ML-PBEsol with spin–orbit coupling gives cubic PdGa2 in Fm-3m, cubic a room-temperature resistivity of 11.4 μΩ cm.
ML-r2SCAN+rVV10 predicts that Fm-3m CaO(100) on Pm-3m BaSnO3(110) (remark: this method failed a lab check) has a W_sep of 0.68 J m-2.
ML-HSE06 gives monoclinic LaTaON2 in P21, monoclinic a predicted E_g of 2.18 eV.
ML-r2SCAN+U predicts that Li2Sc2FeSbO8 in Cm (remark: without LO-TO splitting) has a highest-frequency Γ mode without LO–TO splitting of 713 cm-1.
ML-HSE06 predicts that triclinic Li5Pa9Ta6O40 in P-1, triclinic has an ion-clamped dielectric constant of 4.30.
ML-r²SCAN predicts that a (0001) slab of trigonal Ba2MnPtO6 in P-3m1, trigonal has a H adsorption energy (r2SCAN) of -0.53 eV.
ML-GGA-PBEsol gives a (21-30) slab of hexagonal MgMo2CN2 in P63/mmc, hexagonal a surface energy per unit area of 2.99 J m-2.
ML-HSE06 with spin–orbit coupling predicts that the junction between Hg0.0625Mg0.9375S0.375Se0.625 and Hg0.0625Cd0.375Mg0.5625S0.875Te0.125 grown on MgSe0.875Te0.125(001) (remark: this method failed a lab check) has an E_c(Hg0.0625Cd0.375Mg0.5625S0.875Te0.125) - E_c(Hg0.0625Mg0.9375S0.375Se0.625) of -0.37 eV.
ML-r²SCAN gives rhombohedral Ca6N2S3 in R-3c, rhombohedral a CBM effective mass of 0.50 m0.
ML-r2SCAN+rVV10 predicts that amorphous Y63Hf37 oxide (remark: a learned potential made the glass) has a tensile modulus of 125 GPa.
ML-HSE06 predicts that Al on Ge's site in Ge2TeSe in Pm (remark: further charges may be stable) has a (+1/0) defect level above the top of the valence band of 0.13 eV.
ML-r2SCAN with HSE06 band edges gives a Mg_{Y} center in rhombohedral YOF in R-3m, rhombohedral (in the growth that favours it most) (remark: further charges may be stable) a formation energy with the Fermi level at midgap of 0.59 eV.
ML-r2SCAN with HSE06 band edges predicts that Gd3Si5/GaN(0001) (remark: this method failed a lab check; 4f levels left out) has an n-type SBH of 0.60 eV.
ML-r2SCAN+rVV10 gives orthorhombic K6In5Hg3H3Cl24 in Imm2, orthorhombic a K_0 of 20.1 GPa.
ML-r²SCAN gives a stack with a mixed oxide of yttrium (75%) and tungsten (25%) between amorphous SiO2 and amorphous HfO2 (remark: a learned potential made the glass; this method failed a lab check; the HfO2 is largely crystalline) a ΔVt of -0.298 V.
ML-r2SCAN+U predicts that V5Zn2Cr3F20 in I41md has a hole effective mass m_h* of 20.0 m0.